Bi12 Cu1 Y4 (Cmm2) was studied in ML-DFT-r2SCAN, where its intrinsic resistivity at 300 K equals 65 μΩ·cm.
Ga6 Ni1 Si1 (R3̄) was studied in ML-DFT-PBEsol, where its intrinsic resistivity at 300 K equals 22 μΩ·cm.
Within ML-DFT-r2SCAN, In2Pd2Pt15 (R-3m) is found to have an intrinsic resistivity at 300 K of 29 μΩ·cm.
Ba2 Pt6 Si1 Sn1 (Pmm2) was studied in ML-DFT-r2SCAN, where its intrinsic resistivity at 300 K equals 29 μΩ·cm.
Cu1 Ho7 Rh15 Zr1 (Pnma) was studied in ML-DFT-r2SCAN, where its intrinsic resistivity at 300 K equals 45 μΩ·cm.
Within ML-DFT-r2SCAN, La21 Pt12 Sc7 (Pmmm) is found to have an intrinsic resistivity at 300 K of 250 μΩ·cm.
Within ML-DFT-PBEsol, AcCrAsO (P4/nmm) is found to have an intrinsic resistivity at 300 K of 88 μΩ·cm.
Within ML-DFT-r2SCAN, Cr2 Mg1 Mn1 Se6 (R3) is found to have an intrinsic resistivity at 300 K of 111 μΩ·cm.
Mg1 Ni4 Se2 (P4₂/mnm) was studied in ML-DFT-r2SCAN, where its intrinsic resistivity at 300 K equals 46 μΩ·cm.
Bi8 Mo1 Ni8 Y7 (F4̄3m) was studied in ML-DFT-PBEsol, where its intrinsic resistivity at 300 K equals 89 μΩ·cm.
Ca1 Ni4 Sn1 (F4̄3m) was studied in ML-DFT-r2SCAN, where its intrinsic resistivity at 300 K equals 39 μΩ·cm.
Within ML-DFT-r2SCAN, SiAs2Se7 (P63mc) is found to have an intrinsic resistivity at 300 K of 79 μΩ·cm.
Within ML-DFT-r2SCAN, PrFeGa2 (Cmmm) is found to have an intrinsic resistivity at 300 K of 75 μΩ·cm.
Co3 Cr4 Li1 V14 (R3) was studied in ML-DFT-PBEsol, where its intrinsic resistivity at 300 K equals 64 μΩ·cm.
Within ML-DFT-r2SCAN, Y11Mg4IrPd6Au8 (Pmn21) is found to have an intrinsic resistivity at 300 K of 54 μΩ·cm.
Within ML-DFT-PBEsol, Ga3 Si1 (Fm3̄m) is found to have an intrinsic resistivity at 300 K of 8 μΩ·cm.